Formula, Space group, Case, Method, Ionization energy [eV]
barium strontium aluminum oxide BaSrAl₄O₈, P2₁, "(100) surface plane, from the bulk band edges", ML-HSE06, 6.75
scheelite-type RbReO₄(123) slab, -, from the bulk band edges, ML-HSE06, 8.72
NbO(AsO₄), C2/c, "(110) surface plane, from the bulk band edges", ML-r²SCAN, 9.79
AcBO₃(10-14) slab, R-3c, from the bulk band edges, ML-HSE06, 6.76
potassium cesium iridium oxide K₂Cs₂IrO₄, P2₁/c, "(10-2) surface plane, from the bulk band edges", ML-r²SCAN, 2.11
lanthanum aluminum fluoride LaAlF₆, R-3, "(11-20) surface plane, from the bulk band edges", ML-r²SCAN+U, 10.19
yttrium fluoride YF₃, P6₃/mmc, "(10-11) surface plane, from the bulk band edges", ML-r²SCAN, 9.65
CsBr2, I41/a, "(101) surface, from the bulk band edges", ML-r²SCAN+rVV10, 6.39
SnSiSe₃(001) slab, Cc, from the bulk band edges, ML-HSE06, 5.51
Bi₂Ru₅W₃N₃O₂₀F₂(101) slab, P2, from the bulk band edges, ML-HSE06, 6.59
NiAlTeO6, Pc, "(11-1) surface, from the bulk band edges", ML-HSE06, 8.42
cesium titanium oxide Cs₄TiO₄, P2₁/c, "(100) surface plane, from the bulk band edges", ML-HSE06, 3.52
MgC₂O₄(100) slab, P2₁/c, from the bulk band edges, ML-r²SCAN+U, 8.04
Sn₃SiO₈(100) slab, Immm, from the bulk band edges, ML-r²SCAN, 8.14
nickel manganese chromium oxide Ni₂Mn₂Cr₂O₉, P-3c1, "(11-20) surface plane, from the bulk band edges", ML-HSE06, 7.15
hafnium sulfide HfS₃, P2₁/m, "(10-1) surface plane, from the bulk band edges", ML-HSE06, 6.34
Hf₇TeO₁₆(111) slab, P2₁, from the bulk band edges, ML-HSE06, 7.02
Sr2HfO4, I4/mmm, "(101) surface, from the bulk band edges", ML-HSE06, 5.26
radium strontium iron fluoride RaSrFeF₇, P2/c, "(110) surface plane, from the bulk band edges", ML-HSE06, 8.44
TiVO4, C2/m, "(001) surface, from the bulk band edges", ML-HSE06, 7.47
gallium tin selenide Ga₂SnSe₄, Cccm, "(010) surface plane, from the bulk band edges", ML-HSE06, 5.32
calcium strontium fluoride CaSr₂F₆, P4₂mc, "(110) surface plane, from the bulk band edges", ML-r²SCAN+rVV10, 7.83
Bi₃Mn₂Sb₃O₁₄(01-12) slab, R-3m, from the bulk band edges, ML-HSE06, 4.99
YCF₇(11-20) slab, P-3, from the bulk band edges, ML-r²SCAN, 10.36